Estimated by a model fitted to DFT

## tetragonal Mo₂N(001)/orthorhombic NiSi(111)
surrogate r²SCAN+rVV10 results
W_sep: 3.34 J m-2